Properties predicted by machine learning for materials that may not exist (not calculations).

| Crystal | Method | Remark | Barrier height for electrons going from the first layer to the second layer [eV] |
|---|---|---|---|
| interface of In₀.₆₈₇₅Ga₀.₃₁₂₅As₀.₆₂₅P₀.₃₇₅ with In₀.₂₅Al₀.₇₅N₀.₆₈₇₅Sb₀.₃₁₂₅ on a (001) GaSb substrate | ML-HSE06+SOC | this method failed a lab check | 0.78 |